# Neural-network predictions for real and hypothetical materials (not simulated directly)

With an ML model of a dielectric-dependent hybrid+SOC, we obtain for β-Al0.5In0.5GaO3/β-Al0.25In0.25Ga1.5O3 on β-Al0.5In0.5GaO3(001) (remark: this method failed a lab check) a VBO (first layer − the second layer) of 0.14 eV.
With ML-r2SCAN+rVV10, we obtain for Pb0.81Ca0.19O glass (remark: a learned potential made the glass) a formation energy of -1.52 eV per atom.
Calculations on a Mg2VO3(10-12) slab [P-3m1] with ML-r²SCAN yield a surface energy σ of 1.18 J/m^2.
With ML-r2SCAN+rVV10 with HSE06 band edges, we obtain for the P42/mnm IrO2(100)/Pa-3 SrN2O6(110) interface (remark: this method failed a lab check) an electron barrier height of 1.82 eV.
With ML-r²SCAN, we obtain for Li2FeGe [F-43m] a bulk resistivity at room temperature of 41.4 μΩ·cm.
Calculations on crystalline MoC on amorphous HfSiO4 with 7 O/nm² between them with ML-r²SCAN (remark: a learned potential made the glass; this method failed a lab check) yield an effective work function (EWF) of 4.86 eV.
With ML-HSE06, we obtain for Li6BP(PO4)2 [Imm2] an estimated electronic band gap of 1.00 eV.
With ML-r2SCAN with HSE06 band edges, we obtain for Mn_Zn in Sr2ZnSi2O7 [C2/c] (remark: further charges may be stable) a (1+/0) thermodynamic transition level above the valence band edge of 2.14 eV.
Calculations on a Co2Hg2C(0001) slab [P-3m1] with ML-r²SCAN yield an E_vac − E_F of 4.56 eV.
Calculations on a NdMnN2(111) slab [I-42d] with ML-r²SCAN yield a surface energy σ of 1.27 J/m^2.
With ML-r²SCAN, we obtain for Al2O3-Sc2O3-ZrO2 glass (32.8 mol% Sc2O3 and 27.6 mol% ZrO2, balance Al2O3) (remark: a learned potential made the glass) an ε(0) of 15.3.
Calculations on P4/mmm TiAl(001) on Pm-3m NiAl(110), fit 2 with ML-r2SCAN+rVV10 (remark: this method failed a lab check) yield a work of interfacial separation of 4.18 J/m^2.
With ML-r²SCAN, we obtain for Y5ThN4 [C2/m] a ΔE_f of -1.46 eV per atom.
Calculations on In0.55Ga0.37Zn0.08O1.46 glass with ML-r²SCAN (remark: a learned potential made the glass) yield an ε(0) of 14.4.
Calculations on Ba2CaMg3F12 [R-3m] with ML-HSE06 yield an estimated electronic band gap of 9.00 eV.
Calculations on Fr2EuCl4 [I4/mmm] with ML-r2SCAN+rVV10 yield a ΔE_f of -2.48 eV per atom.